Predictions of a model fitted to DFT for known or invented materials (not calculations).

[ML-r2SCAN] spinel LiCo2O4: predicted VBM–CBM gap = 0.00 eV
[ML-r2SCAN+rVV10] Sr2Fe3Ge4B2 in Amm2: predicted VBM–CBM gap = 0.00 eV